Surrogate-model predictions

Ta on Ga's site next to a vacancy of Ga in CuAu-I ordered InGaAs2 (P-4m2) (an ordered alloy) was studied in surrogate HSE06, where its binding energy, neutral complex from neutral partners equals 2 eV.
Within ML-HSE06, an extra N atom between lattice sites and an extra Co atom between lattice sites on neighbouring sites in 2H-WSe2 (P63/mmc) is found to have a charge-conserving binding energy for Co_i(+1) + N_i(0) → Co_i–N_i(+1) of 0.42 eV.
The P_C-V_Si pair in 4H-SiC was studied in ML-HSE06, where its association energy for P_C(+1) + v_Si(0) → P_C–v_Si(+1) equals 1.6 eV.
A complex of As on the N sublattice and interstitial Fe at nearest-neighbour separation in cubic BN was studied in ML-HSE06 (remark: shallow levels aren't counted), where its ε(0/-1) − E_V equals 5.26 eV.
Within ML-predicted HSE06, the C_O-S_O complex in Si2N2O (Cmc21) is found to have a binding energy (positive if they attract) (C_O(+1) + S_O(+1) → C_O–S_O(+2)) of 0.97 eV.
The Sc_Zr substitutional defect paired with Cd at a site normally held by Si at nearest-neighbour distance in zircon, ZrSiO4 was studied in ML-estimated HSE06, where its charge-conserving binding energy for Cd_Si(+1) + Sc_Zr(0) → Cd_Si–Sc_Zr(+1) equals 0.63 eV.
Within ML-HSE06, La on the Al sublattice and Na substituting for Al side by side in alpha-Al2O3 (R-3c) (remark: shallow levels aren't counted) is found to have a thermodynamic +2/+1 level above the valence band of 0.27 eV.
Within ML-predicted HSE06, a single S atom replacing O immediately neighbouring one Fe atom in an interstitial position in anatase (TiO2) (remark: shallow levels aren't counted) is found to have a transition level above valence band (+4/+2) of 2.03 eV.
Within surrogate HSE06, Mg in place of one Mo atom paired with substitutional Sc on the Mo sublattice in 2H-MoS2 (P63/mmc) (remark: shallow levels aren't counted) is found to have a location of ε(-2/-3) above the valence band edge of 1.36 eV.
Within ML-predicted HSE06, the +1 state of interstitial Mn atoms in CdTe (F-43m) (zinc-blende) is found to have a migration barrier of 0.52 eV.
Within ML-HSE06, the Sr_La-Ta_La pair in hexagonal La2O3 (P-3m1) is found to have a defect-pair binding energy for Sr_La(-1) + Ta_La(+2) → Sr_La–Ta_La(+1) of 0.44 eV.
F substituting for O and Na at an interstitial site side by side in monoclinic HfO2 was studied in ML-predicted HSE06 (remark: shallow levels aren't counted), where its location of ε(-1/-2) above the valence band edge equals 5.63 eV.
Within ML-predicted HSE06, a complex of Zn in place of one In atom and the O vacancy in bixbyite In2O3 (remark: shallow levels aren't counted) is found to have an energy of the +2/+1 transition above the valence band top of 0.22 eV.
F on As's site next to Re on Ga's site in ZB GaAs was studied in ML-HSE06, where its charge-neutral pair binding energy equals 0.99 eV.
Within surrogate HSE06, a vacant C site as a nearest neighbour of B at a site normally held by C in diamond (remark: shallow levels aren't counted) is found to have a location of ε(-1/-2) above the valence band edge of 3.28 eV.
Within ML-estimated HSE06, the 1NN complex of one Ba atom in place of a host Zn atom with Si occupying one Zn site in wurtzite ZnO is found to have a neutral binding energy of 0.23 eV.